formula & space group & system & functional & remark & result \\
\hline
ordered Na$_{2}$Mo$_{0.25}$W$_{0.75}$O$_{3}$ & P$\bar{4}$, No. 81 & - & ML-HSE06 & - & predicted energy band gap 1.43 eV \\
junction between PbZr$_{0.75}$Hf$_{0.25}$O$_{3}$ and Ba$_{0.5}$Ca$_{0.5}$ZrO$_{3}$, (001) orientation, at the in-plane lattice constant of LaInO$_{3}$ & - & - & an ML model of a dielectric-dependent hybrid + spin-orbit coupling & this method failed a lab check & valence band offset E$_{v}$(first layer) − E$_{v}$(second layer) 1.18 eV \\
junction between GaAsP (P content 37.5%) and In$_{0.75}$Al$_{0.1875}$Ga$_{0.0625}$As, (001) orientation, at the in-plane lattice constant of GaAs & - & - & ML-HSE06 + spin-orbit coupling & this method failed a lab check & valence band offset E$_{v}$(first layer) − E$_{v}$(second layer) -0.27 eV \\
(11$\bar{2}$0)-oriented Zn$_{2}$PdCu$_{2}$ surface & P$\bar{3}$m1, No. 164 & - & ML-RPBE & - & RPBE ΔE$_{ads}$(*H) -0.06 eV \\
ThSiSe$_{2}$S$_{2}$ & I$\bar{4}$2d, No. 122 & - & ML-r2SCAN+rVV10 & - & effective mass of a hole (m*$_{h}$) 1.25 m0 \\
BiRh$_{6}$Y$_{12}$ & Im$\bar{3}$, No. 204 & - & ML-r²SCAN & - & Drude plasma frequency 1.63 eV \\
ZnGe3Se4 & P-43n & (110) surface & ML-r²SCAN & - & surface energy γ 0.24 J/m^2 \\
(0 1 0)-oriented EuCF surface & C2/m, No. 12 & - & ML-r²SCAN & - & surface energy γ 0.67 J/m^2 \\
ScGa deposited on F-terminated diamond(100) & - & - & ML-r2SCAN with HSE06 band edges & this method failed a lab check & E$_{c}$ − E$_{F}$ at the interface 0.36 eV \\
PaCa$_{2}$Rb$_{3}$O$_{6}$ & C2/m, No. 12 & - & ML-HSE06 & - & predicted energy band gap 5.18 eV \\
Cd2Ga2O5 & P3 & - & ML-r²SCAN & - & ε$_{∞}$ (r2SCAN) 4.20 \\
Cr$_{5}$Ho$_{3}$GdSi$_{2}$B$_{12}$ & Pbam, No. 55 & - & ML-r²SCAN & 4f levels left out & predicted energy band gap 0.00 eV \\
junction between In$_{0.1875}$Ga$_{0.8125}$As$_{0.25}$Sb$_{0.75}$ and AlAs, (001) orientation, at the in-plane lattice constant of In$_{0.375}$Al$_{0.625}$As & - & - & ML-HSE06 + spin-orbit coupling & this method failed a lab check & conduction band offset E$_{c}$(second layer) − E$_{c}$(first layer) -0.03 eV \\
Y4GaPTe2 & P2/m & - & ML-r2SCAN+rVV10 & - & E$_{form}$ -1.48 eV per atom \\
Lu5Si3 on Si(001), with segregated Sn & - & - & ML-r2SCAN with HSE06 band edges & this method failed a lab check & E$_{c}$ − E$_{F}$ at the interface 0.20 eV \\
amorphous Fe66Y27Cu7 & - & - & ML-r²SCAN & a learned potential made the glass & dens. 6.28 g cm⁻³ \\
single-layer GaS contacted by Fe(110) & - & - & ML-r2SCAN+rVV10 with HSE06 band edges & this method failed a lab check & E$_{c}$ − E$_{F}$ at the interface 0.74 eV \\
Ta$_{3}$SiB$_{2}$W$_{6}$ & Pca2$_{1}$, No. 29 & - & ML-r²SCAN & - & shear modulus G 165 GPa \\
largely disordered RhTi on amorphous Al2O3 & - & - & ML-r²SCAN & a learned potential made the glass; this method failed a lab check & effective work function 3.98 eV \\
RuV$_{2}$Ge & Ama2, No. 40 & - & ML-r²SCAN & - & shear modulus G 119 GPa \\
Bi$_{2}$Gd$_{4}$O$_{9}$ & P$\bar{3}$m1, No. 164 & - & ML-r2SCAN+rVV10 & - & E$_{form}$ -2.89 eV per atom \\
fcc Pd & - & Cu at infinite dilution & ML-r²SCAN & - & solution energy relative to the elemental solute -0.19 eV \\
a-GePSeS (atomic ratio Ge:P:Se:S = 18:11:16:55) & - & - & ML-r2SCAN+rVV10 & a learned potential made the glass & Young modulus 12.9 GPa \\
hexagonal MgTe(10$\bar{1}$0) with an orthorhombic Cs$_{2}$P$_{3}$(111) overlayer & - & - & ML-r2SCAN+rVV10 with HSE06 band edges & - & valence band offset E$_{v}$(film) − E$_{v}$(substrate) 1.57 eV \\